Estimates, from a fitted model

Columns: ML-estimated thermal conductivity k [W/mK]; ML-estimated Debye temperature θ_D [kelvins]; ML-estimated mean atomic volume [Å³]; ML-estimated linear thermal expansion coefficient [10⁻⁶ K⁻¹]; ML-estimated formation enthalpy [eV/atom]
Co0.75Ir1.25F6 = 2.7 250 12.45 16.4 -1.7
VDySb = 4.0 250 22.3 10.7 -0.75
Rb5Sn6Br17 = 0.40 130 35.4 32.4 -1.3
Na0.33Ti2S4.85O0.15 = 2.0 320 20.1 16.5 -1.4
Hg0.31Be0.69S = 2.4 340 17.14 8.1 -0.8
Zn14Ru5O24 (Pbam) = 3.4 410 10.92 9.8 -1.5
cubic Ca2.84Ba0.04Fe0.09Mn0.03Al2Si3O12 (Ia-3d, cubic) = 6.7 800 10.45 6.6 -3.4
Na5Gd2In3Se10 = 1.0 210 25.6 17.9 -1.3
SnInTe3 = 0.56 150 32.9 14.8 -0.28
Ba3NaSn2O6 = 1.2 260 18.52 15.1 -2.4
SrH4SeO6 = 1.1 320 11.52 22.4 -1.5
CaHF3 = 2.4 410 11.75 20.1 -3.2
KNd(MoO4)2 = 2.6 310 14.86 13.3 -2.5
Co0.2CuS4Sn1.8 = 1.3 270 20.7 12.1 -0.50
KGdSe2 = 2.3 230 29.4 16.4 -2.0
Zr0.9Ti0.1CoSb = 12 390 18.46 8.5 -0.77
Hg3S3Te3Yb2 = 0.76 140 27.6 11.4 -0.9
monoclinic LiLa2PS6 (P21/c, monoclinic) = 1.1 290 22.1 15.4 -1.7
Cd0.2Co0.8Te = 3.4 190 22.7 12.3 -0.19
Zn0.9Cd0.1S = 6.6 330 20.3 7.1 -1.0
Y1.99Ni0.01O3 = 11 490 14.87 8.5 -4.0
PF3 = 1.7 160 17.53 35.9 -2.4
Hf4Tl3Te3C2S2 = 3.4 170 22.8 12.6 -0.8
Ca7SiP2N4 = 2.4 440 18.73 13.1 -1.2